Estimated by a model fitted to DFT

Crystal	Symmetry	System	Method	Remark	Result
monoclinic ZrO2	P21/c	Cu on Zr's site next to Si on O's site	ML-estimated DFT-HSE06	shallow levels aren't counted	ε(1-/2-) − Ev 3.76 eV
indium gallium zinc oxide (InGaZnO4)	P2/m	V_O-Ti_In complex, ordered alloy structure	ML-DFT-HSE06	-	binding energy of the complex (positive means attraction) for neutral defects -0.25 eV
yttrium oxide (Y2O3)	Ia-3	migration of the chlorine interstitial, bixbyite, 1- charge state	ML-estimated DFT-r2SCAN	-	migration barrier 1.58 eV
ordered Hf0.5Zr0.5O2	Pc	Be_i-Zn_Zr complex, ordered alloy structure	estimated DFT-HSE06	shallow levels aren't counted	ε(3+/2+) − Ev 0.28 eV
4H-SiC	-	Sr_Si-Sn_C complex	estimated DFT-HSE06	shallow levels aren't counted	ε(1-/2-) − Ev 2.29 eV
gallium nitride (GaN)	-	N_i-Ta_Ga complex	ML-estimated DFT-HSE06	-	binding energy of the complex (positive means attraction) for neutral defects 2.24 eV
β-Ga2O3	-	F_i-V_O complex	ML-DFT-HSE06	-	binding energy of the complex (positive means attraction) for neutral defects 2.28 eV
indium phosphide (InP)	-	Si_P-Mg_In complex	ML-estimated DFT-HSE06	-	binding energy of the complex (positive means attraction) for neutral defects 0.09 eV
α-Al2O3	-	C_i-N_O complex	ML-predicted DFT-HSE06	-	binding energy of the complex (positive means attraction) for neutral defects 3.09 eV
aluminum nitride (AlN)	-	Y_Al-Sn_Al complex	ML-DFT-HSE06	-	binding energy of the complex (positive means attraction) for neutral defects 0.18 eV
2H-WSe2	-	Si_W-In_W complex	ML-predicted DFT-HSE06	shallow levels aren't counted	ε(1-/2-) − Ev 0.62 eV
SiO2	P3221	Te migration by the vacancy mechanism, α-quartz, on O's site, paired with a vacancy of O, charge 0	ML-predicted DFT-HSE06	-	migration barrier 4.97 eV